{"compound": "In0.125Al0.875As–Zn0.9375Cd0.0625Te heterointerface, coherently strained to (110)-oriented GaSb", "method": "ML-HSE06+SOC", "remark": "this method failed a lab check", "conduction band step from the first layer to the second layer [eV]": 0.72}
{"compound": "In0.1875Ga0.8125Sb–InP0.6875Sb0.3125 heterointerface, coherently strained to (110)-oriented In0.125Al0.875Sb", "method": "ML-HSE06+SOC", "remark": "this method failed a lab check", "conduction band step from the first layer to the second layer [eV]": -0.47}
{"compound": "GaAs0.5Sb0.5–Al0.625Ga0.375As0.4375Sb0.5625 heterointerface, coherently strained to (001)-oriented InP", "method": "ML-HSE06+SOC", "remark": "this method failed a lab check", "conduction band step from the first layer to the second layer [eV]": 0.54}
{"compound": "Al0.75Ga0.25As0.6875Sb0.3125/GaP on Al0.4375Ga0.5625P(110)", "method": "ML-HSE06+SOC", "remark": "this method failed a lab check", "conduction band step from the first layer to the second layer [eV]": 0.72}
{"compound": "Al0.375Ga0.625As–In0.375Al0.625P heterointerface, coherently strained to (110)-oriented Ge", "method": "ML-HSE06+SOC", "remark": "this method failed a lab check", "conduction band step from the first layer to the second layer [eV]": -0.23}
{"compound": "Al0.125Ga0.875As–In0.125Al0.3125Ga0.5625As0.5625Sb0.4375 heterointerface, coherently strained to (110)-oriented GaAs", "method": "ML-HSE06+SOC", "remark": "this method failed a lab check", "conduction band step from the first layer to the second layer [eV]": 0.03}
{"compound": "Zn0.3125Cd0.6875Te–Al0.25Ga0.75Sb heterointerface, coherently strained to (110)-oriented CdTe", "method": "ML-HSE06+SOC", "remark": "this method failed a lab check", "conduction band step from the first layer to the second layer [eV]": -0.40}
{"compound": "In0.75Ga0.25As–In0.8125Ga0.1875As0.5P0.5 heterointerface, coherently strained to (001)-oriented GaSb", "method": "ML-HSE06+SOC", "remark": "this method failed a lab check", "conduction band step from the first layer to the second layer [eV]": 0.24}